ML estimates (not simulated directly).

We ran ML-r2SCAN on ZrTi2Ni2W4 in No. 123 and found that its vibrational free energy at 50 K is 31.9 meV per atom.

We ran ML-r2SCAN on Al4Ge3 in No. 227 and found that its vibrational free energy at 50 K is 39.7 meV per atom.

When SnH5C2AsO3 in No. 9 is calculated with ML-r2SCAN+rVV10, the vibrational free energy at 50 K is 176.1 meV per atom.

We ran ML-r2SCAN on ScSnF7 in No. 14 and found that its vibrational free energy at 50 K is 54.8 meV per atom.

We ran ML-r2SCAN+rVV10 on K3Ca2MgTa3S12 in P-1 and found that its vibrational free energy at 50 K is 35.8 meV per atom.

We ran ML-r2SCAN+U on ThVGe4O10 in No. 143 and found that its vibrational free energy at 50 K is 69.3 meV per atom.

When PdGe2Te2S2 in No. 2 is calculated with ML-r2SCAN+rVV10, the vibrational free energy at 50 K is 30.8 meV per atom.

When LaPt5 in No. 216 is calculated with ML-r2SCAN, the vibrational free energy at 50 K is 18.0 meV per atom.